ML-r2SCAN+rVV10 with HSE06 band edges predicts that MnF2(110) (P4_2/mnm) grown on SnO2(100) (P4_2/mnm) has a valence band offset (MnF2 relative to SnO2) of 1.26 eV.